Machine-learning estimates, not calculations

Si, Pd–Ni defect pair (Pd_Si–Ni_i) / ML-estimated HSE06 hybrid DFT (remark: shallow levels aren't counted) / (0/-) level relative to the valence band maximum 0.83 eV
β-Ga2O3, Ti–H defect pair (Ti_Ga–H_i) / ML-predicted HSE06 hybrid DFT / E_bind ((Ti_Ga–H_i)[+] formed from Ti_Ga[0] + H_i[+], energy released on pairing) 0.02 eV